Surrogate-model predictions

ML-HSE06 run on HfZrO4 [Pc], Si substituting for Zr paired with substitutional Be on the Zr site at nearest-neighbour distance, an ordered alloy (remark: shallow levels aren't counted) finished: +1/0 level, VBM-referenced = 0.98 eV
ML-estimated HSE06 run on monoclinic HfO2 [P21/c], interstitial Na beside an extra, interstitial Cr atom finished: defect-pair binding energy for Cr_i(+2) + Na_i(+1) → Cr_i–Na_i(+3) = -0.23 eV
surrogate HSE06 run on 3C-SiC, interstitial Na atom adjacent to the La-on-Si substitution (remark: shallow levels aren't counted) finished: ε(+1/0) referenced to the valence band edge = 0.53 eV
estimated HSE06 run on alpha-Al2O3 [R-3c], Li on Al's site next to interstitial C (remark: shallow levels aren't counted) finished: energy of the -1/-2 transition below the conduction band bottom = 3.08 eV